{"compound": "La2MnTaN5", "space_group": "Cmc21", "method": "ML-r²SCAN", "formation energy [eV per atom]": -1.28}
{"compound": "Sc6FeIrIn2", "space_group": "I4mm", "method": "ML-r²SCAN", "formation energy [eV per atom]": -0.47}
{"compound": "CMg₃O₅", "space_group": "No. 62", "method": "ML-r²SCAN", "formation energy [eV per atom]": -2.54}
{"compound": "Hf2Ag4C", "space_group": "P-31m", "method": "ML-r²SCAN", "formation energy [eV per atom]": -0.25}
{"compound": "C₄HfTiW₂", "space_group": "No. 164", "method": "ML-r²SCAN", "formation energy [eV per atom]": -0.56}
{"compound": "Rb15Ag5O4F20", "space_group": "C2/m", "method": "ML-r²SCAN", "formation energy [eV per atom]": -2.25}
{"compound": "Au₃La₄Zr", "space_group": "No. 166", "method": "ML-r²SCAN", "formation energy [eV per atom]": -0.55}
{"compound": "CuPt₂Sn₄", "space_group": "No. 166", "method": "ML-r²SCAN", "formation energy [eV per atom]": -0.36}
{"compound": "Br₁₄Na₁₁PbRb", "space_group": "No. 23", "method": "ML-r2SCAN+rVV10", "formation energy [eV per atom]": -1.71}
{"compound": "Cu₂Mn₂Sn₃", "space_group": "No. 62", "method": "ML-r²SCAN", "formation energy [eV per atom]": 0.00}
{"compound": "Bi₄Ni₃S₉", "space_group": "No. 12", "method": "ML-r2SCAN+D4", "formation energy [eV per atom]": -0.40}
{"compound": "As₂Hg₃O₆", "space_group": "No. 2", "method": "ML-r2SCAN+rVV10", "formation energy [eV per atom]": -0.97}